Estimated by a model fitted to DFT

crystal, method, interfacial work of separation [J/m^2]
Pm-3n W(110) on P-3m1 Sc2C(0001), ML-estimated r2SCAN+rVV10, 3.2
Fe3Si(111)/NbP(001) junction, ML-estimated r2SCAN+rVV10, 4.7
LaOF(101)/Li2Te(111) junction, ML-estimated r2SCAN+rVV10, 0.5
Au(111)/PrB6(111) junction, ML-estimated r2SCAN+rVV10, 1.8
PrHg(110)/NiB(010) junction, ML-estimated r2SCAN+rVV10, 2.4
Nb5Ge3(211)/Na(110) junction, ML-estimated r2SCAN+rVV10, 1.2
Hf3Te2(001)/NbSb2(10-1) junction, ML-estimated r2SCAN+rVV10, 0.4
Fm-3m InTe(111) on Fm-3m ZrB12(100), ML-estimated r2SCAN+rVV10, 1.6